ML-r2SCAN+rVV10 predicts that K4CdP2 (R-3m) has an estimated band gap of 1.1 eV. ML-r²SCAN gives La6Y3In8Si3C4 (P3m1) an estimated band gap of 0.0 eV. ML-r²SCAN predicts that Ti4B (P63mc) has an estimated band gap of 0.0 eV. ML-r²SCAN predicts that BaSr7In4Ag4O16 (P-1) has an estimated band gap of 1.8 eV.